1. Rb4ZnSb2 (space group R-3m): ML-r²SCAN+rVV10 effective hole mass 2.87 m₀
2. Cs2W3O8F4 (space group C2): ML-r2SCAN effective hole mass 4.3 m₀
3. Sr2Mg5PdO8 (space group R3m): ML-r2SCAN effective hole mass 2.51 m₀
4. NaGaF4 (space group P-1): ML-r²SCAN+U effective hole mass 14.2 m₀